At the ML-r2SCAN+rVV10 with HSE06 band edges level, the GeS(001)/Ba2ZnSb2(011) interface shows an E_c(GeS) - E_c(Ba2ZnSb2) of 0.32 eV.

At the ML-r2SCAN+rVV10 with HSE06 band edges level, the cubic LaAlO3(110)/ScAl3N4(010) [wurtzite (11-20)] interface shows an E_c(LaAlO3) - E_c(ScAl3N4) of -1.63 eV.